Q: What does ML-r2SCAN+rVV10 give for the Mg (10-10)/1L SnS contact?
A: The unrelaxed work of separation is 0.66 J/m².